compound, symmetry, functional, remark, result
amorphous GeTaZrTeOx (Ge:Ta:Zr:Te = 58:33:5:4), -, ML-r²SCAN+rVV10, a learned potential made the glass, Young's modulus 66 GPa
ordered In0.125Al1.875CS, "C2, monoclinic", "ML-r²SCAN, without spin-orbit coupling, over all directions", -, mean electron mass 0.42 m_e
Rb3CrTeN2, "C2/m, monoclinic", ML-r²SCAN+U and HSE06, -, static permittivity 8.3
MgAlAg4SnAu, P4/m, ML-r²SCAN, -, phonon-limited resistivity at 300 K 10.5 μΩ cm